Learned estimates of DFT results (not simulated directly)

C8H7CoNO5 in P-1 | ML-DFT (r2SCAN) | shear modulus 13.4 GPa
Ca2YRu4Cu2Ge6 in I4/mmm | ML-DFT (r2SCAN) | shear modulus 66 GPa
CaBi in P63/mmc | ML-r2SCAN+rVV10 | shear modulus 20.1 GPa
Sn2Ge2AsSe3 in Pm | ML-r2SCAN+rVV10 | shear modulus 20.8 GPa
AlO2GeN in P4/mmm | ML-DFT (r2SCAN) | shear modulus 170 GPa
SrAg2TeO6 in P21/c | ML-DFT (r2SCAN) | shear modulus 36.2 GPa
PrPt3Be2 in C2/m | ML-DFT (r2SCAN) | shear modulus 60 GPa
LiAsF6 in R-3 | ML-DFT (r2SCAN) | shear modulus 20.7 GPa
Sc6GeGaC2 in Fm-3m | ML-DFT (r2SCAN) | shear modulus 82 GPa
YScNb2Ge2 in P4mm | ML-DFT (r2SCAN) | shear modulus 53 GPa
AgTiGe in I4/mmm | ML-DFT (r2SCAN) | shear modulus 48.3 GPa
Li4Ti3Ge3O12 in Fddd | ML-r2SCAN+U | shear modulus 60 GPa
VCrB4 in P2/m | ML-DFT (r2SCAN) | shear modulus 240 GPa
Nb2Pt3 in P1 | ML-DFT (r2SCAN) | shear modulus 95 GPa
Sr2Ca5Al2 in Cmce | ML-DFT (r2SCAN) | shear modulus 9.6 GPa
CuScO3 in P21/c | ML-DFT (r2SCAN) | shear modulus 72 GPa